Estimates from a network trained on simulations for materials that may not exist (not first-principles results)

With ML-r2SCAN+rVV10, we obtain for the (001) surface plane of monoclinic CsAl3CdAs2P2 [Pm] an E_vac − E_VBM of 1.5 eV.

Calculations on hexagonal LaY2In3O9 [P6_3cm] with ML-HSE yield a static εr of 13.

With ML-DD-RSH-CAM, we obtain for interstitial H in LiNb3O8 [Cmcm] (remark: further charges may be stable) a donor level (+1/0) above Ev of 4.9 eV.

With ML-r2SCAN+rVV10, we obtain for monoclinic bismuth sulfide (Bi2S3) [P2_1/m] (remark: without LO-TO splitting) a highest-frequency Γ mode without LO–TO splitting of 295 1/cm.

With ML-r2SCAN+rVV10, we obtain for monoclinic LaNbF7 [P2_1/c] an electron band mass of 21 mₑ.

Calculations on Sb(0001) on Li3PO4(110) (lithiophosphate structure) with ML-r2SCAN+rVV10 (remark: this method failed a lab check) yield an ideal work of separation of 0.2 J/m^2.

With ML-r²SCAN, we obtain for the (001) surface plane of monoclinic Hf2WC3 [C2/m] a work function Φ of 3.4 eV.

With ML-r²SCAN, we obtain for Ge(110) covered by ErAu2 an interface energy per unit area of 0.6 J/m^2.

Calculations on the junction between AlGaAs (Al fraction 0.125) and AlGaSb (Al fraction 0.6875), (001) orientation, at the in-plane lattice constant of GaSb with ML-HSE06 + spin-orbit coupling (remark: this method failed a lab check) yield a CBO (Al0.6875Ga0.3125Sb relative to Al0.125Ga0.875As) of 1.1 eV.

With ML-r2SCAN+rVV10, we obtain for the (100) surface of Ag2GaSbS4 [Pmn21] a surface energy σ of 0.4 J/m^2.

With ML-r2SCAN+rVV10 with HSE06 band edges, we obtain for Pm-3m Ca3PN(110) on Fm-3m SrF2(110), fit 2 a VBO (Ca3PN relative to SrF2) of 6.7 eV.

With ML-r²SCAN, we obtain for Ge(110) covered by MgLa an interface energy per unit area of -1.9 J/m^2.